Estimated by a model fitted to DFT

crystal	functional	remark	ideal work of separation [J/m^2]
P-4m2 CdZnTe2(001) [zincblende (100)] on I4/mcm RbN3(101)	surrogate r²SCAN+rVV10	-	0.4
Fm-3m Al (100)/I4/mcm Zr2Ni (110)	surrogate r²SCAN+rVV10	-	3.2
C2/m Hf2Te(001) on P42/mnm RuO2(100)	surrogate r²SCAN+rVV10	-	2.1
Pbam Ru5Si3 (110)/F-43m AlP (110)	surrogate r²SCAN+rVV10	this method failed a lab check: work of separation	3.3
Fe(110) on CoSi(001) (FeSi structure)	surrogate r²SCAN+rVV10	this method has passed no lab check, and failed one on pairs that react	3.7
Fm-3m DyH2 (111)/Fm-3m K2Pt (111)	surrogate r²SCAN+rVV10	this method failed a lab check: work of separation	0.7
P21/m TiS3(001) on Pbca HfO2(010)	surrogate r²SCAN+rVV10	-	0.3
Fm-3m Cu(111) on Fd-3m NdMg2(100)	surrogate r²SCAN+rVV10	-	2.3
Fm-3m ScS(100) on Cmcm NbB(111)	surrogate r²SCAN+rVV10	-	2.6
P6/mmm SrPd5 (0001)/P-3m1 Ta2C (0001)	surrogate r²SCAN+rVV10	-	5.5
Fm-3m La(111) on R-3m BaTiF6(11-20)	surrogate r²SCAN+rVV10	this method failed a lab check: work of separation	1.2
Pa-3 CuS2 (100)/P213 ZrOS (100)	surrogate r²SCAN+rVV10	this method failed a lab check: work of separation	1.1
Pm-3m ScAl3 (110)/R-3 CaSnO3 (10-14)	surrogate r²SCAN+rVV10	this method failed a lab check: work of separation	2.4
Pm-3m TiIr3(110) on F-43m SiC(110)	surrogate r²SCAN+rVV10	this method failed a lab check: work of separation	4.1
R-3m CaGa2As2(10-14) on R-3c Fe2O3(01-12)	surrogate r²SCAN+rVV10	-	1
C2/m NbSb2 (001)/P2/c InTaO4 (11-1)	surrogate r²SCAN+rVV10	this method failed a lab check: work of separation	1.7